{"compound": "La2DyMg4Zn4In4Ag", "space_group": "R3m", "method": "ML-r2SCAN", "perceptual lightness L*": 82.8}
{"compound": "Ti3AuAl2N (titanium gold aluminum nitride)", "space_group": "Fd-3m", "method": "ML-r2SCAN", "perceptual lightness L*": 75.7}
{"compound": "Ti6Mg3Hf3Sb2S9", "space_group": "P4mm", "method": "ML-r2SCAN", "perceptual lightness L*": 70.1}
{"compound": "Ba4IrRh intermetallic", "space_group": "Pmmm", "method": "ML-r2SCAN+rVV10", "perceptual lightness L*": 72.5}